{"formula": "Ag3ScS3", "sg": "R3c", "xc": "ML-DFT (r2SCAN)", "electronic polarizability αe [Å³ per formula unit]": 23.5}
{"formula": "Zn3S2Cl2", "sg": "I213", "xc": "ML-r²SCAN and r²SCAN+rVV10", "electronic polarizability αe [Å³ per formula unit]": 18.0}
{"formula": "CaTe2O7", "sg": "P21", "xc": "ML-hybrid DFT (HSE06)", "electronic polarizability αe [Å³ per formula unit]": 14.7}
{"formula": "KInSi4O10", "sg": "P4/ncc", "xc": "ML-r²SCAN+U and HSE06", "electronic polarizability αe [Å³ per formula unit]": 17.4}